| crystal | space group | system | method | result |
|---|---|---|---|---|
| P4/nmm AcOBr(001) on P21/m ZrS3(001) | - | - | ML-r²SCAN+rVV10 with HSE06 band edges | VBM of the film relative to the substrate -0.76 eV |
| BiInSeS2 | Fd-3m | at 300 K | ML-r2SCAN | isotope-pure lattice thermal conductivity (LTC) 1.22 W m-1 K-1 |
| (010) Ca2AgCu3 surface | Cm | - | ML-r²SCAN+rVV10 | γ_surf 1.13 J/m^2 |
| Rb2La6In4Te3O3 | P1 | - | ML-r²SCAN+rVV10 | predicted energy gap 0.00 eV |